{"formula": "CdSe2", "sg": "I4/mmm", "xc": "ML-r²SCAN+SOC", "r2SCAN-calculated gap including spin-orbit effects [eV]": 0.53}
{"formula": "CsRb2BAs2", "sg": "C2/c", "xc": "ML-r²SCAN+SOC", "r2SCAN-calculated gap including spin-orbit effects [eV]": 1.81}
{"formula": "CdC8O2N2H10I2", "sg": "P-1", "xc": "ML-r²SCAN+SOC", "r2SCAN-calculated gap including spin-orbit effects [eV]": 2.51}
{"formula": "Na4OBr2", "sg": "I4/mmm", "xc": "ML-r²SCAN+SOC", "r2SCAN-calculated gap including spin-orbit effects [eV]": 2.74}
{"formula": "C3H6AuIN2S", "sg": "P2_1/c", "xc": "ML-r²SCAN+SOC", "r2SCAN-calculated gap including spin-orbit effects [eV]": 2.71}
{"formula": "CsSbP2S4O2", "sg": "Cm", "xc": "ML-r²SCAN+SOC", "r2SCAN-calculated gap including spin-orbit effects [eV]": 2.55}
{"formula": "Cs2AgIrF6", "sg": "Fm-3m", "xc": "ML-r²SCAN+SOC", "r2SCAN-calculated gap including spin-orbit effects [eV]": 1.73}
{"formula": "InCaO2Cl", "sg": "P2_1/m", "xc": "ML-r²SCAN+SOC", "r2SCAN-calculated gap including spin-orbit effects [eV]": 3.56}
{"formula": "PdGeSe3", "sg": "Cmc21", "xc": "ML-r²SCAN+SOC", "r2SCAN-calculated gap including spin-orbit effects [eV]": 0.49}
{"formula": "AcCdAsO", "sg": "P4/nmm", "xc": "ML-r²SCAN+SOC", "r2SCAN-calculated gap including spin-orbit effects [eV]": 1.21}
{"formula": "Li3Ti2Ag5S2O6", "sg": "Cm", "xc": "ML-r²SCAN+SOC", "r2SCAN-calculated gap including spin-orbit effects [eV]": 1.45}
{"formula": "MgZrSnO4", "sg": "I4_1/amd", "xc": "ML-r²SCAN+SOC", "r2SCAN-calculated gap including spin-orbit effects [eV]": 1.86}